ML-r²SCAN gives CuZnS2O8 in P21/c, No. 14 a vibrational free energy at 100 K of 90 meV/atom. ML-r2SCAN+rVV10 gives Ca3AsP in P21/c, No. 14 a vibrational free energy at 100 K of 29 meV/atom. ML-r²SCAN predicts that Zr3Ge in Pm-3n, No. 223 has a vibrational free energy at 100 K of 19 meV/atom. ML-r²SCAN gives Al2SeS2 in Imm2, No. 44 a vibrational free energy at 100 K of 45 meV/atom. ML-r2SCAN+rVV10 predicts that AgRb2SbCl6 in Fm-3m, No. 225 has a vibrational free energy at 100 K of 7 meV/atom. ML-r²SCAN gives Li4SiS4 in Pnma, No. 62 a vibrational free energy at 100 K of 50 meV/atom. ML-r²SCAN gives H2SO4 in C2/c, No. 15 a vibrational free energy at 100 K of 156 meV/atom. ML-r²SCAN gives W2ScNaO8 in P-1, No. 2 a vibrational free energy at 100 K of 69 meV/atom.